Machine-learning estimates, not calculations

Q: What does estimated r²SCAN+rVV10 give for rhombohedral HgIn(11-20) on cubic CsHgF3(100) (remark: this method failed a lab check: work of separation)?
A: The work of separation is 1.35 J/m².

Q: What does estimated r²SCAN+rVV10 give for cubic ScPt(111) on cubic Cs2SnCl6(111) (remark: this method failed a lab check: work of separation)?
A: The work of separation is 1.72 J/m².

Q: What does estimated r²SCAN+rVV10 give for cubic Li2Se(110) on rhombohedral RbHoS2(10-14)?
A: The work of separation is 0.58 J/m².

Task: estimate the estimated r²SCAN+rVV10 result for cubic HfB12(110) on CaCu5-type ThIr5(10-10).
Answer: work of separation 4.23 J/m²